{"compound": "K(110)/YAlO₃(001)", "method": "ML-r²SCAN+rVV10", "remark": "this method failed a lab check", "metal–substrate work of adhesion W_a (not exceeding 2σ_metal) [J/m²]": 0.254}
{"compound": "Ga(010)/LiCl(110)", "method": "ML-r²SCAN+rVV10", "remark": "this method failed a lab check", "metal–substrate work of adhesion W_a (not exceeding 2σ_metal) [J/m²]": 0.341}
{"compound": "V(110)/Sn-terminated SrSnO₃(010)", "method": "ML-r²SCAN+rVV10", "remark": "this method failed a lab check", "metal–substrate work of adhesion W_a (not exceeding 2σ_metal) [J/m²]": 3.66}
{"compound": "Zn(0001)/Sr-terminated SrZrO₃(101)", "method": "ML-r²SCAN+rVV10", "remark": "this method failed a lab check", "metal–substrate work of adhesion W_a (not exceeding 2σ_metal) [J/m²]": 0.84}
{"compound": "Ni(111)/TiSi(001)", "method": "ML-r²SCAN+rVV10", "remark": "this method failed a lab check", "metal–substrate work of adhesion W_a (not exceeding 2σ_metal) [J/m²]": 4.01}
{"compound": "Pd(111)/Li₂O(111)", "method": "ML-r²SCAN+rVV10", "remark": "this method failed a lab check", "metal–substrate work of adhesion W_a (not exceeding 2σ_metal) [J/m²]": 0.85}
{"compound": "Al₃Sc(111)/GaPO₄(01−12)", "method": "ML-r²SCAN+rVV10", "remark": "this method failed a lab check", "metal–substrate work of adhesion W_a (not exceeding 2σ_metal) [J/m²]": 1.21}
{"compound": "Nb(110)/NaF(110)", "method": "ML-r²SCAN+rVV10", "remark": "this method failed a lab check", "metal–substrate work of adhesion W_a (not exceeding 2σ_metal) [J/m²]": 0.82}